Task: estimate the ML-r2SCAN+rVV10 result for CrMgCuTe3 (space group C2/m).
Answer: unscreened plasma frequency 0.97 eV

Task: estimate the ML-r²SCAN result for ZnTe2Ir2Pd (space group Pnma).
Answer: unscreened plasma frequency 2.67 eV

Q: What does ML-r²SCAN give for ZnCa4Nb5 (space group P4/mmm)?
A: The unscreened plasma frequency is 3.34 eV.

Task: estimate the ML-r²SCAN result for Rh5Ir4Ag (space group P4/mmm).
Answer: unscreened plasma frequency 6.56 eV

Q: What does ML-r²SCAN give for PdZr6Sb2 (space group P-62m)?
A: The unscreened plasma frequency is 3.22 eV.

Q: What does ML-r²SCAN give for Ga3Tl5Sr2 (space group Cmc21)?
A: The unscreened plasma frequency is 3.13 eV.

Task: estimate the ML-r²SCAN result for Os3ReBaSi4 (space group Cm).
Answer: unscreened plasma frequency 2.51 eV

Task: estimate the ML-r²SCAN result for Sn2AlY3Ge4 (space group P-3m1).
Answer: unscreened plasma frequency 3.54 eV

Task: estimate the ML-r²SCAN result for Hg3Sc2Rh (space group P-3m1).
Answer: unscreened plasma frequency 3.90 eV

Task: estimate the ML-r²SCAN result for RuFe2Co3 (space group P4/mmm).
Answer: unscreened plasma frequency 5.27 eV

Task: estimate the ML-r²SCAN result for Mo9Nb6TiTa2 (space group Imm2).
Answer: unscreened plasma frequency 6.69 eV

Q: What does ML-r²SCAN give for Co6ZrY5 (space group Cmmm)?
A: The unscreened plasma frequency is 3.61 eV.

Task: estimate the ML-r²SCAN result for AcCa3N4 (space group Pnma).
Answer: unscreened plasma frequency 1.25 eV

Q: What does ML-r²SCAN give for Be4Ta3Pr2BC6 (space group P4/mbm)?
A: The unscreened plasma frequency is 3.23 eV.

Q: What does ML-r²SCAN give for PtNi6Ca3C2 (space group R-3m)?
A: The unscreened plasma frequency is 2.03 eV.

Task: estimate the ML-r²SCAN result for Cu3Se2 (space group R3m).
Answer: unscreened plasma frequency 3.07 eV

Task: estimate the ML-r²SCAN result for WZrMgSc (space group P4mm).
Answer: unscreened plasma frequency 3.44 eV

Q: What does ML-r²SCAN give for ZnRu2Y3 (space group P4/mmm)?
A: The unscreened plasma frequency is 4.82 eV.

Task: estimate the ML-r²SCAN result for Al2FeCo9AgRh3 (space group P4/nmm).
Answer: unscreened plasma frequency 4.69 eV

Q: What does ML-r²SCAN give for Rh4Yb3Ge4 (space group Immm)?
A: The unscreened plasma frequency is 2.30 eV.

Task: estimate the ML-r²SCAN result for Ba2Ge2Bi (space group P63/mmc).
Answer: unscreened plasma frequency 2.80 eV

Task: estimate the ML-r2SCAN+rVV10 result for PtLa6Te2 (space group P-62m).
Answer: unscreened plasma frequency 2.04 eV

Task: estimate the ML-r2SCAN, from the Fermi surface result for Pd8Sb2As (space group C2/m).
Answer: mean plasma energy ħω_p 4.18 eV

Task: estimate the ML-r²SCAN result for CuCdZr4Y2S11 (space group P-3m1).
Answer: unscreened plasma frequency 1.99 eV

Q: What does ML-r²SCAN give for Zn2PdBa (space group R-3m)?
A: The unscreened plasma frequency is 4.89 eV.

Q: What does ML-r²SCAN give for PdRu5Sc6 (space group Immm)?
A: The unscreened plasma frequency is 5.69 eV.

Q: What does ML-r²SCAN give for AlPd5Y2 (space group I4mm)?
A: The unscreened plasma frequency is 3.46 eV.

Q: What does ML-r²SCAN give for CoCuAsO (space group P4/nmm)?
A: The unscreened plasma frequency is 3.90 eV.

Q: What does ML-r2SCAN+rVV10 give for BiLa5Sb4 (space group Immm)?
A: The unscreened plasma frequency is 1.06 eV.

Task: estimate the ML-r²SCAN result for Zr2Rh (space group I4/mcm).
Answer: unscreened plasma frequency 3.33 eV

Q: What does ML-r2SCAN+U give for Pb2Cr2Y4GdO6 (space group Fd-3m)?
A: The unscreened plasma frequency is 1.89 eV.

Q: What does ML-r²SCAN give for InAu2AgSr (space group I-4m2)?
A: The unscreened plasma frequency is 5.63 eV.